{"formula": "C14H8CuN8", "sg": "Cc, monoclinic", "xc": "ML-r²SCAN+rVV10", "Poisson ratio": 0.34}
{"formula": "Pb(111) on top of KBr(001) (rock salt type)", "xc": "ML-r²SCAN+rVV10", "remark": "this method failed a lab check", "contact angle [degrees]": 117}
{"formula": "CaMgPdSn", "sg": "F-43m", "xc": "ML-r²SCAN+rVV10", "states at Fermi level [per eV per atom]": 0.26}
{"formula": "BaTe (barium telluride)", "sg": "P3_221, trigonal", "case": "interstitial Te (Te_i), defect formation energy minimized over growth conditions", "xc": "ML-r²SCAN+rVV10 with HSE06 band edges", "remark": "further charges may be stable", "formation energy with Fermi level at valence band top (charge +1) [eV]": 1.2}
{"formula": "CuAu(101) on Sr-ended SrHfO3(101) (orthorhombic perovskite structure)", "xc": "ML-r²SCAN+rVV10", "remark": "this method failed a lab check", "work of adhesion (at most twice the metal's surface energy) [J/m²]": 1.0}
{"formula": "Ti2PtOs", "sg": "P4/mmm, tetragonal", "xc": "ML-r2SCAN meta-GGA", "universal anisotropy index": 0.4}
{"formula": "Na2Ga4N5H", "sg": "Pnma, orthorhombic", "xc": "ML-HSE06 hybrid DFT", "estimated least direct gap [eV]": 2.8}
{"formula": "Ba5Zn9Ga6Ni10", "sg": "I4/mmm, tetragonal", "xc": "ML-r2SCAN meta-GGA", "lowest plasmon [eV]": 11}